a-TiO2-GeO2 (37 mol% GeO2, balance TiO2) by ML-r2SCAN+rVV10 (remark: a learned potential made the glass) => Young's modulus 89 GPa